PbGe₃Se₄ (space group Pmn2₁), for T = 300 K | ML-r2SCAN | monoisotopic lattice thermal conductivity 1.20 W/m-K
MgHgSeS (space group Pca21), temperature: 300 | ML-r2SCAN | κL (avg., isotopically pure, 300 K, r2SCAN-BTE) 0.93 W/m-K
KCuZnTe2 (space group Pnma) | ML-r2SCAN | κL (avg., isotopically pure, 300 K, r2SCAN-BTE) 0.77 W/m-K
Yb(OH)2Cl (space group Pnma), at 300 K | ML-r2SCAN+rVV10 | monoisotopic lattice thermal conductivity 4.6 W/m-K